{"formula": "Sn", "sg": "Fm-3m", "case": "dilute La solute", "xc": "ML-DFT (r2SCAN)", "heat of solution from its element [eV]": -1.5}
{"formula": "amorphous Hf92Ta8 oxide", "xc": "ML-r2SCAN with HSE06's shift", "remark": "a learned potential made the glass; this method failed a lab check", "predicted Tauc gap [eV]": 5.2}
{"formula": "TlCu₂Br₃", "sg": "Cmcm", "xc": "ML-hybrid DFT (HSE06)", "electronic permittivity": 4.4}
{"formula": "amorphous Ge36As28Se36", "xc": "ML-DFT (r2SCAN)", "remark": "a learned potential made the glass", "static dielectric constant": 17}
{"formula": "amorphous Si–K–O (27.7 at.% Si, 11.3 at.% K and 61 at.% O)", "xc": "ML-r2SCAN with HSE06's shift", "remark": "a learned potential made the glass; this method failed a lab check", "predicted Tauc gap [eV]": 6.2}
{"formula": "amorphous Si47Sr42Y11 oxynitride with 20% N", "xc": "ML-DFT (r2SCAN)", "remark": "a learned potential made the glass", "formation energy [eV/atom]": -2.8}
{"formula": "junction between SiGe (62.5% Ge) and Ge on GaAs(001)", "xc": "ML-HSE06 with spin–orbit coupling", "remark": "this method failed a lab check", "hole barrier from the first layer into the second [eV]": -0.3}
{"formula": "junction between AlAsSb (93.75% Sb) and AlAsSb (75% Sb) on In₀.₇₅Al₀.₂₅As(001)", "xc": "ML-HSE06 with spin–orbit coupling", "remark": "this method failed a lab check", "electron barrier from the first layer into the second [eV]": 0.0}
{"formula": "junction between In₀.₃₇₅Al₀.₅Ga₀.₁₂₅Sb and In₀.₁₂₅Al₀.₈₇₅As₀.₅Sb₀.₅ on InP(001)", "xc": "ML-HSE06 with spin–orbit coupling", "remark": "this method failed a lab check", "electron barrier from the first layer into the second [eV]": 0.1}
{"formula": "BaBi2O4", "sg": "I4/mmm", "xc": "ML-DFT (r2SCAN)", "bulk modulus [GPa]": 59}
{"formula": "ZrB₁₂/Ga₂AsSb(110) stack", "xc": "ML-DFT (r2SCAN)", "interface energy [J/m²]": 1.5}
{"formula": "Ti₁₂Au₃Se₁₆S₈", "sg": "F-43m", "xc": "ML-hybrid DFT (HSE06)", "predicted band gap [eV]": 0.0}
{"formula": "a-SiO₂/(Ag,Po)Ox/a-HfO₂ (Ag:Po = 75:25 in the interlayer)", "xc": "ML-DFT (r2SCAN)", "remark": "a learned potential made the glass; this method failed a lab check; the HfO2 is largely crystalline", "threshold shift [V]": -0.92}
{"formula": "TaZrCo", "sg": "Amm2", "case": "(031) surface", "xc": "ML-DFT (r2SCAN)", "surface energy [J/m²]": 2.4}
{"formula": "amorphous Ga–Al–Y–O (21.6 at.% Ga, 12.4 at.% Al, 6 at.% Y and 60 at.% O)", "xc": "an ML model of a learned potential", "density [g/cm³]": 4.1}
{"formula": "a-SiO₂/a-HfO₂ interface with SnO_x interlayer", "xc": "ML-DFT (r2SCAN)", "remark": "a learned potential made the glass; this method failed a lab check; the HfO2 is largely crystalline", "threshold shift [V]": -0.02}